Surrogate-model predictions

| Compound | Space group | Case | Functional | Remark | Result |
|---|---|---|---|---|---|
| Si | Fd-3m | Nb hopping via vacancies, diamond-cubic, on Si's site, paired with a vacancy of Si, charge +1 | estimated r2SCAN | - | rate-limiting migration barrier 1.89 eV |
| GaN | P63mc | Zr atom at an interstitial site carrying total charge +2, wurtzite | ML-HSE06 | - | migration barrier 1.89 eV |
| monoclinic HfO2 | - | extra C atom between lattice sites as a nearest neighbour of a single Co interstitial | estimated HSE06 | - | binding energy (attraction positive) for C_i(-1) + Co_i(+1) → C_i–Co_i(0) 1.31 eV |
| α-quartz SiO2 | P3221 | nearest-neighbor pair of scandium on the silicon site and substitutional iron on the silicon sublattice | ML-predicted HSE06 | shallow levels aren't counted | 0/-1 level relative to the VBM 2.05 eV |
| 3C-SiC | - | F_i-F_i complex | estimated HSE06 | - | binding energy with the Fermi level at mid-gap 1.16 eV |
| monoclinic ZrO2 | - | As on the O sublattice with a vacant Zr site as its nearest neighbour | ML-estimated HSE06 | - | complex binding energy, As_O(+1) + v_Zr(-4) → As_O–v_Zr(-3) 3.02 eV |
| θ-Al2O3 | C2/m | complex of Li at a site normally held by Al and the N-on-O substitution at nearest-neighbour separation | surrogate HSE06 | - | complex binding energy with E_F at the valence band's top 4.11 eV |
| zinc-blende GaAs | F-43m | complex of Br on the As site and a Na atom occupying a Ga site | estimated HSE06 | - | binding energy with the Fermi level at the valence band's top 1.42 eV |
| cubic BN | - | nearest-neighbor pair of a Si atom occupying a B site and Fe on the B site | ML-predicted HSE06 | shallow levels aren't counted | +1/0 level, VBM-referenced 3.1 eV |